ML estimates for known or invented materials:

compound, space group, functional, predicted band gap [eV]
B5Si, "Cmmm, #65", ML-DFT-PBEsol, 0.0